| compound | space group | method | remark | highest optical phonon frequency at Γ [cm⁻¹] |
|---|---|---|---|---|
| tetragonal HoO4Ta | I4_1/amd | ML-r²SCAN | without LO-TO splitting | 893 |
| tetragonal AsGe2P | I-42d | ML-r2SCAN+rVV10 | without LO-TO splitting | 358 |
| monoclinic La2MgMnO5 | P2_1/c | ML-r2SCAN+U | without LO-TO splitting | 619 |
| tetragonal Cu6S8WZr | I4_1/a | ML-r²SCAN | without LO-TO splitting | 448 |
| rhombohedral B6CrGaO18Sr6 | R-3 | ML-r2SCAN+U | without LO-TO splitting | 1342 |
| triclinic O6RuTiZn | P-1 | ML-r²SCAN | without LO-TO splitting | 780 |
| tetragonal BaO6SrZr2 | I-42m | ML-r²SCAN | without LO-TO splitting | 771 |
| hexagonal BeSiV | P6_3/mmc | ML-r²SCAN | without LO-TO splitting | 667 |
| Y2CuInTe4 | Cmcm | ML-r²SCAN | without LO-TO splitting | 189 |
| BiPaO4 | I41/amd | ML-r²SCAN | without LO-TO splitting | 616 |
| orthorhombic As2F12Mg | Pnnm | ML-r2SCAN+rVV10 | without LO-TO splitting | 791 |
| rhombohedral C2MgNiO6 | R-3 | ML-r2SCAN+U | without LO-TO splitting | 1432 |
| monoclinic CuO26ScTi12 | C2/m | ML-r2SCAN+U | without LO-TO splitting | 868 |
| tetragonal Bi2H9HfMn13O30 | P-4n2 | ML-r²SCAN | without LO-TO splitting | 3173 |
| TlF | Fm-3m | ML-r2SCAN+rVV10 | without LO-TO splitting | 152 |
| rhombohedral GeP9Sr5 | R3 | ML-r2SCAN+rVV10 | without LO-TO splitting | 441 |
| trigonal GaGdO6Te | P-31c | ML-r²SCAN | without LO-TO splitting | 739 |
| tetragonal Al2CTe | I-42d | ML-r²SCAN | without LO-TO splitting | 708 |
| tetragonal F7Fr2Mn2Tl | I4/mmm | ML-r2SCAN+U | without LO-TO splitting | 385 |
| monoclinic CrGeS3SeTl | P2_1/m | ML-r²SCAN | without LO-TO splitting | 381 |
| cubic BHfIr3 | Pm-3m | ML-r²SCAN | without LO-TO splitting | 572 |
| KLi2P | Pmmn | ML-r²SCAN | without LO-TO splitting | 476 |
| monoclinic HfSe3 | P2_1/m | ML-r2SCAN+rVV10 | without LO-TO splitting | 282 |
| rhombohedral Ca2GaIrO6 | R-3 | ML-PBEsol+U | without LO-TO splitting | 755 |